Neither calculated nor measured, every value below is a machine-learned model's estimate of what the named method would find. Some random noise has been added.

The short answer is that the ML-predicted HSE06 pairing energy (energy released on pairing) for neutral defects for the Na–Al complex (Na(Si)–Al(i)) in 4H-SiC is about 5.5 eV.
If ML-predicted HSE06 is used for the V_{O}-Mn_{i} complex in tetragonal SnO, the resulting pairing energy (neutral defects, positive = bound) is 0.7 eV.
For vanadium on Hf's site next to interstitial Mo in monoclinic HfO2 (P21/c), ML-predicted HSE06 gives the complex binding energy (positive means attraction) for neutral defects as 2.7 eV.
Result for interstitial Pt added to the P4V complex in Ge, ML-predicted HSE06 level, capture energy (drop in energy on adding one neutral interstitial to the neutral cluster): 3.5 eV.
In ML-predicted r2SCAN, the interface segregation energy (lowest-energy interface site minus semiconductor bulk site) associated with substitutional P at the boundary between SiGe (110) and a film of Y3Si5 (remark: an idealized interface) is -1.8 eV.
Method: ML-predicted HSE06; property: binding energy of the added interstitial; structure: a vacancy with three Te on neighbouring lattice sites in diamond-cubic Ge (Fd-3m) with Au at an interstitial site attached (remark: all defects neutral); value: 2.46 eV.
Q: What is the ML-predicted r2SCAN relaxed work of separation (cost per unit area of detaching the film, with the impurity on the more favourable face) for a film of Ni (111) on ZrN (110) with 3.4 atoms/nm² of C at the interface (remark: not checked against measurements)? A: 3.74 J/m^2.
ML-predicted r2SCAN puts the work of separation (relaxed, with the impurity staying on whichever surface gives the lower energy) for B-terminated W2B (001) covered first with 9.7 Zr atoms per square nanometre and then with Ca (111) (remark: not checked against measurements) at 1.48 J/m^2.
System: a substitutional In atom complexed with an interstitial Nb atom in Ge; functional: ML-predicted HSE06; E_b (neutral defects, energy released on pairing): 1.5 eV.
The ML-predicted HSE06 value of the binding energy (positive if they attract) (between neutral defects) for the fluorine-nickel pair (Fᵢ–Niᵢ) in zinc-blende gallium arsenide is 1.1 eV.
